Neural-network predictions for known or invented materials:

ML-r2SCAN+rVV10 with HSE06 band edges predicts that Ir(001)/Sr-terminated orthorhombic perovskite-structured SrHfO3(010) has an n-type SBH of 2.62 eV.
ML-r2SCAN+rVV10 with HSE06 band edges predicts that Ni(111)/fluorite-structured BaF2(111) has an n-type SBH of 3.40 eV.